# Surrogate-model predictions for materials that may not exist

| Formula | Space group | Case | Functional | Remark | Result |
|---|---|---|---|---|---|
| rhombohedral Al2W3Cr2 intermetallic | R-3m | - | ML-r²SCAN, from the Fermi surface | - | ⟨ħω_p⟩ 2.43 eV |
| tetragonal Zr4HfGa intermetallic | P4/mcc | (001) facet | ML-r2SCAN | - | work function 4.08 eV |
| monoclinic Hf6Th2Si7Ge | Pm | - | ML-PBEsol | - | K0 136 GPa |
| orthorhombic neodymium iron copper phosphide (Nd3FeCu12P7) | Cmc21 | - | ML-r2SCAN | - | plasma frequency 1.53 eV |
| tetragonal sodium magnesium tin selenide (Na2MgSnSe4) | I-42m | - | ML-r²SCAN+rVV10 | - | estimated E_gap 1.98 eV |
| triclinic Rb4SrGd2TiO8 | P-1 | - | ML-r²SCAN+rVV10 | - | K0 74 GPa |
| LuMg12Sc7Cd8P8O20 | P-1 | - | ML-r2SCAN | - | K0 113 GPa |
| monoclinic niobium molybdenum oxide (Nb2Mo2O11) | Cm | - | ML-HSE06 | - | estimated E_gap 3.18 eV |
| TiAl(101) on a VSi2(0001) substrate | - | - | ML-r²SCAN+rVV10 | this method failed a lab check | ideal work of separation 3.84 J/m^2 |
| monoclinic Ti2(TaO3)2(TaO4) | C2/c | (010) facet | an ML model of the study of adsorption in HSE06 (starting from r²SCAN's structures) | - | H adsorption energy (HSE06) -0.14 eV |
| Sn(101)/ML ZrS2 contact | - | - | ML-r²SCAN+rVV10 | - | rigid work of separation 0.47 J/m^2 |
| hexagonal calcium nickel copper arsenide (Ca2NiCuAs2) | P-6m2 | - | ML-r2SCAN | - | modulus of elasticity in shear 42.8 GPa |
| Co58P35W7 glass | - | - | ML-r2SCAN | a learned potential made the glass | mass per unit volume 8.42 g cm⁻³ |
| TaNb3Bi4S16 | P1 | (10-1) surface, from the bulk band edges | ML-HSE06 | - | VBM depth below vacuum 6.02 eV |
| monoclinic Pt4GaGe2Si(20-1) surface | P21 | - | ML-r2SCAN | - | work function 4.83 eV |
| Ba6In2Sn | Immm | (010) surface | ML-PBEsol | - | work function 2.29 eV |
| β-Al0.25In0.25Ga1.5O3/β-Al1.5In0.25Ga0.25O3 on β-Al0.5Ga1.5O3(001) | - | - | an ML model of a dielectric-dependent hybrid + spin-orbit coupling | this method failed a lab check | conduction band step from the first layer to the second layer 0.88 eV |
| amorphous Si54Y27Ta12Al7 oxide | - | - | an ML model of a learned potential | - | density (d) 3.78 g cm⁻³ |
| orthorhombic magnesium aluminum indium nitride (Mg9Al4In2N12) | Pnna | - | ML-HSE06 | - | clamped-ion dielectric permittivity ε(∞) 4.69 |
| tetragonal thallium barium bromide (TlBa2Br5) | I4/mcm | - | ML-r²SCAN+rVV10 | - | hole effective mass 1.91 m_e |
| monoclinic KNaYScSe4 | C2 | - | ML-r²SCAN+rVV10 | - | electron effective mass 0.73 m_e |
| triclinic C6H10Cu4I4N8S2 | P-1 | at 300 K | ML-r2SCAN | - | isotopically pure κph 0.94 W/(m·K) |
| Sb in Ag at 700 K | - | - | ML-r2SCAN | - | grain boundary segregation free energy -0.16 eV |
| trigonal rubidium calcium indium chloride (RbCaInCl6) | P-31c | - | ML-HSE06 | - | estimated E_gap 5.44 eV |
| rhombohedral calcium indium oxide (CaIn2O4) | R-3m | (21-34) facet | ML-r2SCAN | - | VBM depth below vacuum 5.29 eV |
| In0.5Ga0.5As–GaP heterointerface, (001) orientation, at the in-plane lattice constant of Al0.375Ga0.625As | - | - | ML-HSE06 + spin-orbit coupling | this method failed a lab check | valence band step from the second layer to the first layer 0.46 eV |
| Pd2Ge–CdS(10-10) interface | - | - | ML-r²SCAN with HSE06 band edges | this method failed a lab check | n-type Schottky barrier 0.42 eV |
| monoclinic rubidium vanadium chromium sulfide (Rb2VCr2S6) | C2/m | (001) facet | ML-r2SCAN | - | work function 1.49 eV |
| Pb(100)/ML ZrS3 contact | - | - | ML-r²SCAN+rVV10 with HSE06 band edges | this method failed a lab check | n-type Schottky barrier 0.08 eV |
| orthorhombic BaLaSc3 intermetallic | Cmcm | (131) facet | ML-RPBE | - | N adsorption energy (RPBE) -2.76 eV |
| amorphous Si64Al25Hf11 oxynitride with 49% N | - | - | ML-r²SCAN+rVV10 | a learned potential made the glass | formation energy -2.10 eV per atom |
| monoclinic cesium tin sulfide (Cs2SnS3) | C2/m | - | ML-r²SCAN+rVV10, averaged at 300 K | - | average hole effective mass 3.4 m_e |